| Crystal | Symmetry | System | Method | Remark | Result |
|---|---|---|---|---|---|
| GaNi6Si | Fm-3m | - | ML-r2SCAN, quasi-harmonic to first order | - | mean linear thermal expansion at 300 K by r2SCAN 11.6 10⁻⁶/K |
| CoGaCr6S11 | P2_1/m | - | ML-DFT-r2SCAN | without LO-TO splitting | top optical phonon 392 cm⁻¹ |
| osmium(0001)/litharge-structured tin monoxide (001) interface | - | - | ML-r2SCAN+rVV10 with HSE06 band edges | - | electron barrier -0.11 eV |
| MgMn3P4O14 | P2_1/c | - | ML-r2SCAN+rVV10 | - | predicted band gap 3.29 eV |
| non-crystalline Ge14As23Te23Se40 (at.%) | - | - | an ML model of a learned potential | - | density 4.54 g/cm³ |
| ordered Mg0.5Hg0.25Zn0.25S | I-42m | neutral Hg vacancy, Hg-rich growth conditions | ML-DFT-r2SCAN | - | defect formation energy 3.37 eV |
| cobalt(0001)/anti-anatase-structured dimolybdenum nitride (101) interface | - | - | ML-r2SCAN+rVV10 | this method failed a lab check | work of separation 3.68 J/m² |
| Sr6BeSi6O18 | P1 | Be on Si's site | ML-DFT-HSE06 | further charges may be stable | transition level above valence band (0/-1) 1.20 eV |
| molybdenum ditelluride monolayer/gallium(010) interface | - | - | ML-r2SCAN+rVV10 | - | unrelaxed work of separation 0.64 J/m² |
| MnZnTeO6 | P321 | (10-10)-oriented surface, from the bulk band edges | ML-r2SCAN+U | - | ionization potential 8.25 eV |
| La0.5Y0.5Al0.5In0.5O3/calcium stannate heterostructure (substrate: SrTiO3(001)) | - | - | an ML model of a dielectric-dependent hybrid + spin-orbit coupling | this method failed a lab check | electron barrier from the first layer into the second -1.93 eV |
| non-crystalline Ge21Te43Se36 (at.%) | - | - | ML-r2SCAN+rVV10 | a learned potential made the glass | formation energy -0.04 eV/atom |